Estimated by a model fitted to DFT

ZB InP, Co_i–C_P by ML-predicted HSE => binding energy (positive if they attract) (C_P(-1) + Co_i(+1) → C_P–Co_i(0)) 0.57 eV
cubic BAs in F-43m, Mg_B–Ca_B by ML-estimated HSE => binding energy (positive if they attract) (Ca_B(0) + Mg_B(-1) → Ca_B–Mg_B(-1)) 0.28 eV
C in Fd-3m, Va_C-mediated Fe_C diffusion, diamond-cubic, 1+ charge state by ML-r²SCAN => migration barrier 6.94 eV
bixbyite In2O3 in Ia-3, Fe_i–P_O by surrogate HSE (remark: shallow levels aren't counted) => transition level above valence band (+5/+3) 1.1 eV
MoS2 in P6_3/mmc, migration of the copper interstitial, bulk 2H, 2+ charge state by ML-r²SCAN => migration barrier 0.59 eV
hexagonal GaN, Ga_i–Li_Ga by surrogate HSE => binding energy (positive if they attract) (Li_Ga(-2) + Ga_i(+3) → Li_Ga–Ga_i(+1)) 5.58 eV
beta-Ga2O3 in C2/m, C_i–Va_O by ML-HSE (remark: shallow levels aren't counted) => transition level above valence band (+4/+3) 1.67 eV
zinc-blende ZnTe, La_Zn–Cu_Zn by ML-HSE => binding energy (positive if they attract) (Cu_Zn(-1) + La_Zn(+1) → Cu_Zn–La_Zn(0)) 0.39 eV